zirconium-iron-silicon-boron glass (45 at.% Zr, 21 at.% Fe, 4 at.% Si and 30 at.% B); ML-r²SCAN (remark: a learned potential made the glass); formation energy: -0.25 eV/atom
Si0.458C0.153N0.389:H glass (28 at.% H, ρ = 2.981 g/cm³); ML-r²SCAN+rVV10 (remark: a learned potential made the glass); formation energy: -0.47 eV/atom
amorphous Fe53Co21P26; ML-r²SCAN (remark: a learned potential made the glass); formation energy: -0.17 eV/atom
silicon-oxygen-hydrogen glass (54 at.% Si, 12 at.% O and 34 at.% H, ρ = 1.844 g/cm³); ML-r²SCAN+rVV10 (remark: a learned potential made the glass); formation energy: -0.35 eV/atom
Ta-Al-Mg-O glass (cation ratio Ta:Al:Mg = 48:36:16); ML-r²SCAN+rVV10 (remark: a learned potential made the glass); formation energy: -3.09 eV/atom
tin-hydrogen glass (84 at.% Sn and 16 at.% H, ρ = 2.066 g/cm³); ML-r²SCAN+rVV10 (remark: a learned potential made the glass); formation energy: 0.18 eV/atom
silver-lanthanum-selenium glass (35 at.% Ag, 19 at.% La and 46 at.% Se); ML-r²SCAN+rVV10 (remark: a learned potential made the glass); formation energy: -0.91 eV/atom
Sn-In-Ge-O glass (cation ratio Sn:In:Ge = 60:31:9); ML-r²SCAN+rVV10 (remark: a learned potential made the glass); formation energy: -1.75 eV/atom
amorphous Ta78Zr22 oxide; ML-r²SCAN+rVV10 (remark: a learned potential made the glass); formation energy: -3.15 eV/atom
Ta-Zr-Hf-O glass (cation ratio Ta:Zr:Hf = 65:24:11); ML-r²SCAN+rVV10 (remark: a learned potential made the glass); formation energy: -3.24 eV/atom
amorphous Al57Mg43 oxide; ML-r²SCAN+rVV10 (remark: a learned potential made the glass); formation energy: -3.11 eV/atom
hafnium-antimony-tellurium glass (36 at.% Hf, 40 at.% Sb and 24 at.% Te); ML-r²SCAN+rVV10 (remark: a learned potential made the glass); formation energy: -0.40 eV/atom
cobalt-aluminum-scandium-boron glass (52 at.% Co, 23 at.% Al, 6 at.% Sc and 19 at.% B); ML-r²SCAN (remark: a learned potential made the glass); formation energy: -0.18 eV/atom
IWO glass (W:In = 56:44); ML-r²SCAN+rVV10 (remark: a learned potential made the glass); formation energy: -2.12 eV/atom
Ge-Nb-Si-O glass (cation ratio Ge:Nb:Si = 70:21:9); ML-r²SCAN+rVV10 (remark: a learned potential made the glass); formation energy: -2.08 eV/atom
amorphous Ta66Si34 oxide; ML-r²SCAN+rVV10 (remark: a learned potential made the glass); formation energy: -3.00 eV/atom
(Zr0.83Ge0.17)O2 glass; ML-r²SCAN+rVV10 (remark: a learned potential made the glass); formation energy: -3.34 eV/atom
amorphous Sb71Al17B12 oxide; ML-r²SCAN+rVV10 (remark: a learned potential made the glass); formation energy: -1.77 eV/atom
nickel-copper-titanium-calcium glass (65 at.% Ni, 18 at.% Cu, 10 at.% Ti and 7 at.% Ca); ML-r²SCAN (remark: a learned potential made the glass); formation energy: -0.05 eV/atom
Zr-La-Ti-O glass (cation ratio Zr:La:Ti = 75:22:3); ML-r²SCAN+rVV10 (remark: a learned potential made the glass); formation energy: -3.70 eV/atom
ITZO glass (Zn:Sn:In = 67:17:16); ML-r²SCAN+rVV10 (remark: a learned potential made the glass); formation energy: -1.64 eV/atom
Ge-Ta-Si-O glass (cation ratio Ge:Ta:Si = 57:34:9); ML-r²SCAN+rVV10 (remark: a learned potential made the glass); formation energy: -2.30 eV/atom
amorphous Al61Y26Si13 oxide; ML-r²SCAN+rVV10 (remark: a learned potential made the glass); formation energy: -3.37 eV/atom
B-Y-Si-O glass (cation ratio B:Y:Si = 69:16:15); ML-r²SCAN+rVV10 (remark: a learned potential made the glass); formation energy: -2.83 eV/atom